Machine-learning estimates, not calculations

compound  functional  remark  work of separation [J/m²]
Pm-3m TmIn3(100) on P213 RuSi(100)  surrogate r²SCAN+rVV10  this method failed a lab check: work of separation  3.07